Machine-learning estimates, not calculations

- BN in F-43m, O on N's site next to P on B's site: ML-estimated DFT-HSE06 (remark: shallow levels aren't counted) transition level (+3/+1) above E_v 2.04 eV
- zinc blende cadmium telluride, As-on-Te substitution adjacent to an Al-on-Cd substitution (AsTe–AlCd): ML-DFT-HSE06 pair binding energy (Fermi energy at the valence band edge, positive means attraction) 0.21 eV
- silicon-I, substitutional Zn adjacent to substitutional Pd (ZnSi–PdSi): estimated DFT-HSE06 pair binding energy (neutral defects, positive means attraction) 1.97 eV
- monoclinic zirconium dioxide, interstitial Cu atom adjacent to an interstitial Cl atom (Cu(i)–Cl(i)): ML-estimated DFT-HSE06 pair binding energy (Cl(i) (q = 0) + Cu(i) (q = +2) → (Cl(i)-Cu(i)) (q = +2), positive means attraction) 0.44 eV
- zircon-type ZrSiO4 in I41/amd, Lu hopping between interstitial positions, q=+3: estimated DFT-HSE06 migration barrier 0.85 eV
- alpha-quartz SiO2 in P3221, Sc on Si's site next to a vacancy of Si: surrogate DFT-HSE06 pair binding energy (Fermi energy at the valence band edge, positive means attraction) 3.63 eV
- rhombohedral perovskite LAO, Mn-on-Al substitution adjacent to a Ga-on-La substitution (MnAl–GaLa): ML-estimated DFT-HSE06 pair binding energy (Fermi energy at the conduction band edge, positive means attraction) -0.11 eV
- wurtzite aluminum nitride in P63mc, Zn-on-Al substitution adjacent to a P-on-N substitution (ZnAl–PN): ML-DFT-HSE06 pair binding energy (neutral defects, positive means attraction) 1.25 eV